compound & functional & remark & threshold shift [V] \\
\hline
SiO2/HfO2 (amorphous, oxide dipole layer with Ga/P = 75/25) & ML-DFT-r2SCAN & a learned potential made the glass; this method failed a lab check; the HfO2 is largely crystalline & -0.002 \\